Estimates for ideal, clean interfaces

Compound  Theory  Remark  Result
orthorhombic CaZrO3(100)/double perovskite Ca3WO6(010) interface  ML-estimated r2SCAN+rVV10  -  work of interfacial separation 2.97 J/m²
α-MoB(001)/hexagonal MnSb(10-11) interface  ML-estimated r2SCAN+rVV10  -  work of interfacial separation 2.58 J/m²
P-62m Pd2Ge(11-21) on Imm2 Cu2SnTe3(010)  ML-estimated r2SCAN+rVV10  -  work of interfacial separation 1.01 J/m²
hexagonal K3Bi(10-10)/hexagonal GaN(10-10) interface  ML-estimated r2SCAN+rVV10  -  work of interfacial separation 1.02 J/m²
Cu3Au(111)/wurtzite-structured AlN(10−10) stack  ML-estimated r2SCAN+rVV10  this method failed its lab check  work of separation (WoS) 2 J/m²
hexagonal LiO(0001)/rhombohedral CrCl3(0001) interface  ML-estimated r2SCAN+rVV10  -  work of interfacial separation 0.38 J/m²
cubic VH2(110)/cubic BaF2(111) interface  ML-estimated r2SCAN+rVV10  this method failed a lab check: work of separation  work of interfacial separation 0.78 J/m²
tetragonal NbP(001)/orthorhombic CaAg(010) interface  ML-estimated r2SCAN+rVV10  -  work of interfacial separation 2 J/m²
P21/m HfTe3(001) on F-43m GaAs(110)  ML-estimated r2SCAN+rVV10  this method failed a lab check: work of separation  work of interfacial separation 0.4 J/m²
hexagonal Hf5Ge3(10-10)/cubic InSb(110) interface  ML-estimated r2SCAN+rVV10  this method failed a lab check: work of separation  work of interfacial separation 1.99 J/m²
fcc Al(111)/monoclinic MoO2(010) interface  ML-estimated r2SCAN+rVV10  -  work of interfacial separation 3.01 J/m²
fcc Cu(110)/tetragonal PtS(100) interface  ML-estimated r2SCAN+rVV10  this method failed a lab check: work of separation  work of interfacial separation 2.58 J/m²
fcc Pd(110)/hexagonal YCu5(11-21) interface  ML-estimated r2SCAN+rVV10  -  work of interfacial separation 3.93 J/m²
TiSi2(010) (Fddd)/rhombohedral BaSnF6(11-20) interface  ML-estimated r2SCAN+rVV10  this method failed a lab check: work of separation  work of interfacial separation 0.64 J/m²
antiperovskite Ti3AlN(100)/TaN(11-20) (P-62m) interface  ML-estimated r2SCAN+rVV10  -  work of interfacial separation 4.2 J/m²
tetragonal NbP(001)/cubic PbSe(100) interface  ML-estimated r2SCAN+rVV10  this method failed a lab check: work of separation  work of interfacial separation 2.28 J/m²